Learned estimates of DFT results for real and hypothetical materials:

Compound & Space group & Method & Spin polarization of the current [%] \\
\hline
nickel manganese platinum telluride (Ni$_2$MnPtTe$_8$) & P$\bar{3}$m1, #164 & ML-r2SCAN+U & 24 \\
SiMnAu & P4/nmm, #129 & ML-r²SCAN & 28 \\
La-Ni-Pt compound LaNi$_3$Pt$_2$ & P6/mmm, #191 & ML-r²SCAN & 7 \\
TaMnNi23Sn & P-31m & ML-r²SCAN & 56 \\